Estimated by a model fitted to DFT

## Co2B(110) on Mo2N(001)
ML-r2SCAN+rVV10 results
work of separation (WoS): 3.92 J/m2

## calcite-type MgCO3(10−14)/Na(110) interface
ML-r2SCAN+rVV10 results
remark: this method failed a lab check: a work of adhesion's change between two substrates
interfacial cleavage energy: 0.52 J/m2

## Ta3B2(100) on YCu5(10-10)
ML-r2SCAN+rVV10 results
work of separation (WoS): 3.4 J/m2

## NbIr(101) on PdCoO2(01-15)
ML-r2SCAN+rVV10 results
work of separation (WoS): 3.59 J/m2

## CaWO4(001) on Y3TaO7(010)
ML-r2SCAN+rVV10 results
work of separation (WoS): 1.16 J/m2

## PrH2(110) on RuAl2(001)
ML-r2SCAN+rVV10 results
remark: this method failed a lab check: work of separation
work of separation (WoS): 1.78 J/m2

## Ta2C(0001) on MgPd(111)
ML-r2SCAN+rVV10 results
work of separation (WoS): 3.71 J/m2

## Ti2N(110) on Mo(100)
ML-r2SCAN+rVV10 results
work of separation (WoS): 4.43 J/m2